ML-r2SCAN+rVV10 with HSE06 band edges gives the ZrSiTe/single-layer PtTe₂ junction (remark: this method failed a lab check) an electron barrier of 0.95 eV.
ML-r2SCAN+rVV10 with HSE06 band edges gives the Ag(100)/single-layer InSe junction (remark: this method failed a lab check) an electron barrier of 0.12 eV.
ML-r2SCAN+rVV10 with HSE06 band edges predicts that the NbS₂/single-layer ZrNCl junction (remark: this method failed a lab check) has an electron barrier of 1.65 eV.
ML-r2SCAN+rVV10 with HSE06 band edges gives monolayer α-In2Se3 (tetrahedral In down) on TaSe2 (remark: this method failed a lab check) an electron barrier of 1.29 eV.
ML-r2SCAN+rVV10 with HSE06 band edges predicts that monolayer WSSe (Se side down) on Au(110) (remark: this method failed a lab check) has an electron barrier of 0.90 eV.
ML-r2SCAN+rVV10 with HSE06 band edges gives the Ag(100)/single-layer ZrS₂ junction (remark: this method failed a lab check) an electron barrier of 0.31 eV.
ML-r2SCAN+rVV10 with HSE06 band edges gives the Ti₃C₂Cl₂/single-layer HfS₂ junction (remark: this method failed a lab check) an electron barrier of 0.24 eV.
ML-r2SCAN+rVV10 with HSE06 band edges gives the Mg(0001)/single-layer PdS₂ junction (remark: this method failed a lab check) an electron barrier of 0.75 eV.